ML estimates (not first-principles results).

At the ML-DFT-r2SCAN level, La3Mg2Ga4 in C2/m shows a density of states at the Fermi energy of 0.51 per eV per atom.